Predictions of a model fitted to DFT for known or invented materials (not calculations).

Compound	Functional	Remark	Schottky barrier to the conduction band [eV]
Pm-3m ErMg(111) on I4/mmm Sr3Ti2O7(001)	ML-r²SCAN+rVV10 with HSE06 band edges	this method failed a lab check; 4f levels left out	0.0
Zr3AlN (001) (Cmcm) deposited on RbTbSe2 (0001) (R-3m)	ML-r²SCAN+rVV10 with HSE06 band edges	this method failed a lab check; 4f levels left out	2.5
AuSn4 (001) (Ccce) deposited on PbSe (100) (Fm-3m)	ML-r²SCAN+rVV10 with HSE06 band edges	this method failed a lab check	-0.2
Pd3Sn (111) (Pm-3m) deposited on In4Se3 (010) (Pnnm)	ML-r²SCAN+rVV10 with HSE06 band edges	this method failed a lab check	0.2
ZrN (100) (Fm-3m) deposited on CaMoO4 (112) (I41/a)	ML-r²SCAN+rVV10 with HSE06 band edges	this method failed a lab check	0.4
P213 RhSi(100) on Pnma CaSc2O4(001)	ML-r²SCAN+rVV10 with HSE06 band edges	this method failed a lab check	1.7
Pm-3m NbIr3(100) on F-43m ZnTe(110)	ML-r²SCAN+rVV10 with HSE06 band edges	this method failed a lab check	0.9
R32 Ni3S2(01-12) on P2/c ScTaO4(010), fit 3	ML-r²SCAN+rVV10 with HSE06 band edges	this method failed a lab check	2.0
Ni2In3 (10-10) (P-3m1) deposited on BeSe (110) (F-43m)	ML-r²SCAN+rVV10 with HSE06 band edges	this method failed a lab check	1.6
P63/mmc Ho(10-10) on Fm-3m Li3Sb(100)	ML-r²SCAN+rVV10 with HSE06 band edges	this method failed a lab check; 4f levels left out	0.3
Cu3Sn (001) (Pmmn) deposited on PrOI (001) (P4/nmm)	ML-r²SCAN+rVV10 with HSE06 band edges	this method failed a lab check; 4f levels left out	1.8
ScSb (100) (Fm-3m) deposited on Zr3GeO8 (001) (I-42m)	ML-r²SCAN+rVV10 with HSE06 band edges	this method failed a lab check	1.2
Cmcm TaB(010) on Pm-3m KMgH3(100)	ML-r²SCAN+rVV10 with HSE06 band edges	this method failed a lab check	0.7
Pm-3m YAg(100) on I4/m Ba2CaWO6(001)	ML-r²SCAN+rVV10 with HSE06 band edges	this method failed a lab check	0.2
Pb (111) (Fm-3m) deposited on ZnV2O6 (10-1) (C2/m)	ML-r²SCAN+rVV10 with HSE06 band edges	this method failed a lab check	0.5
Mg (0001) (P63/mmc) deposited on KPrS2 (10-14) (R-3m)	ML-r²SCAN+rVV10 with HSE06 band edges	this method failed a lab check; 4f levels left out	0.5
HfB2 (10-11) (P6/mmm) deposited on SiO2 (100) (P43212)	ML-r²SCAN+rVV10 with HSE06 band edges	this method failed a lab check	3.2
LiZn (111) (Fd-3m) deposited on ErNiSb (110) (F-43m)	ML-r²SCAN+rVV10 with HSE06 band edges	this method failed a lab check; 4f levels left out	0.3
YSi (111) (Cmcm) deposited on SrMg2As2 (10-11) (P-3m1), coincidence cell 3	ML-r²SCAN+rVV10 with HSE06 band edges	this method failed a lab check	0.7
PtSi (100) (Pnma) deposited on AgInTe2 (110) (I-42d)	ML-r²SCAN+rVV10 with HSE06 band edges	this method failed a lab check	0.2
Fm-3m Al(111) on P-3m1 CaMg2As2(0001), fit 2	ML-r²SCAN+rVV10 with HSE06 band edges	this method failed a lab check	1.0
YB6 (110) (Pm-3m) deposited on Gd2O3 (110) (Ia-3)	ML-r²SCAN+rVV10 with HSE06 band edges	this method failed a lab check; 4f levels left out	1.4
TmTl (110) (Pm-3m) deposited on CaS (100) (Fm-3m)	ML-r²SCAN+rVV10 with HSE06 band edges	this method failed a lab check; 4f levels left out	0.3
TaC (100) (Fm-3m) deposited on HgCdO2 (100) (C2/m), coincidence cell 2	ML-r²SCAN+rVV10 with HSE06 band edges	this method failed a lab check	0.0
P63/mmc V2AlC(0001) on Pnma As2Te3(101)	ML-r²SCAN+rVV10 with HSE06 band edges	this method failed a lab check	0.4
CaAg (111) (Cmcm) deposited on Si3Ge (110) (P-4m2) [diamond structure (100)]	ML-r²SCAN+rVV10 with HSE06 band edges	this method failed a lab check	0.4
TbAs (100) (Fm-3m) deposited on InTaO4 (010) (P2/c)	ML-r²SCAN+rVV10 with HSE06 band edges	this method failed a lab check; 4f levels left out	1.4
P63/mmc Hf(10-11) on I-42m Cu2HgSiTe4(001)	ML-r²SCAN+rVV10 with HSE06 band edges	this method failed a lab check	0.5
HfIr3 (111) (Pm-3m) deposited on ZnS (110) (F-43m)	ML-r²SCAN+rVV10 with HSE06 band edges	this method failed a lab check	1.1
FeNi3 (110) (Pm-3m) deposited on Ca2SiO4 (010) (Pnma)	ML-r²SCAN+rVV10 with HSE06 band edges	this method failed a lab check	1.9
ThN (100) (Fm-3m) deposited on TaVO5 (100) (Pnma)	ML-r²SCAN+rVV10 with HSE06 band edges	this method failed a lab check	0.1
Cu2GeTe3 (010) (Imm2) deposited on TeO2 (110) (Pnnm)	ML-r²SCAN+rVV10 with HSE06 band edges	this method failed a lab check	1.5